Please note that all values here are machine-learned estimates of the indicated method's results, not actual calculations or measurements. Some random noise has been added.

Estimated pairwise binding energy for one Ga atom in place of a host Si atom next to the Nb_Si substitutional defect in Si (remark: all defects neutral) (surrogate HSE06): 0.9 eV.
Surrogate r2SCAN+rVV10 relaxed film-substrate work of separation for an overlayer of Ti(0001) on rock salt-type ScN(001) with F at an areal density of 4.0 nm^-2 at the buried interface (remark: this method failed its lab check): 2.1 J/m2.
Note on one Hf atom in an interstitial position where Sc3Si5 (AlB2 type with ordered vacancies) meets Si(001) (remark: an idealized interface): interface segregation energy (referenced to the dopant inside the semiconductor, negative if the best interface site attracts it) with surrogate r2SCAN is about -1.7 eV.
According to surrogate HSE06, the pair binding energy (neutral charge states, negative if unbound) for H on the O sublattice and substitutional Li on the Be site on neighbouring sites in wurtzite BeO equals 1.56 eV.
